* AgSnVF₆ (P1, No. 1): ML-r²SCAN+U+rVV10 m_h* (DOS) 7.9 m_0
* FrCaAlF₆ (Imma, No. 74): ML-r2SCAN m_h* (DOS) 14.5 m_0